Surrogate-model predictions

ML-r2SCAN+rVV10 gives GaF₃(101̄4) deposited on Sr₄As₂O(001) an interfacial work of separation of 1.3 J/m².

ML-r2SCAN+rVV10 predicts that Imma BaAg2(011) on P6/mmm ZrB2(11-20) has an interfacial work of separation of 1.8 J/m².

ML-r2SCAN+rVV10 predicts that Al(100) deposited on InSb(100) (remark: this method failed a lab check: work of separation) has an interfacial work of separation of 1.3 J/m².

ML-r2SCAN+rVV10 predicts that AgGaTe₂(110) deposited on FeF₂(101) has an interfacial work of separation of 0.4 J/m².

ML-r2SCAN+rVV10 predicts that hexagonal MoTe₂(0001) deposited on LuNiSb(110) has an interfacial work of separation of 0.8 J/m².

ML-r2SCAN+rVV10 predicts that PtIn₂(111) deposited on Mo₃Ga(111) has an interfacial work of separation of 2.8 J/m².

ML-r2SCAN+rVV10 gives Nb(100) deposited on CaBr₂(110) (remark: this method failed a lab check: work of separation) an interfacial work of separation of 0.6 J/m².

ML-r2SCAN+rVV10 gives ZrS(001) deposited on ZnF₂(100) (remark: this method failed a lab check: work of separation) an interfacial work of separation of 0.9 J/m².

ML-r2SCAN+rVV10 predicts that Ibam Ti6Ge5(011) on Pm-3m MgAu(111) has an interfacial work of separation of 2.5 J/m².

ML-r2SCAN+rVV10 predicts that ThNi₂(0001) deposited on Ti₅Al₂C₃(0001) has an interfacial work of separation of 4.7 J/m².

ML-r2SCAN+rVV10 gives W₅Si₃(100) deposited on Nb(110) an interfacial work of separation of 3.5 J/m².

ML-r2SCAN+rVV10 gives ZrW₂(111) deposited on LuS(100) an interfacial work of separation of 2.5 J/m².

ML-r2SCAN+rVV10 gives cubic CdS(111)A deposited on BaMg₂Bi₂(0001) an interfacial work of separation of 0.9 J/m².

ML-r2SCAN+rVV10 gives Sb₂Te(0001) deposited on LaCu₂(101̄0) an interfacial work of separation of 2.2 J/m².

ML-r2SCAN+rVV10 predicts that Fd-3m PrPt2(110) on R-3c InF3(01-12) (remark: this method failed a lab check: work of separation) has an interfacial work of separation of 2.7 J/m².

ML-r2SCAN+rVV10 predicts that Imma Ca3GeO(121) on Cmce BaB2Se6(001) has an interfacial work of separation of 0.9 J/m².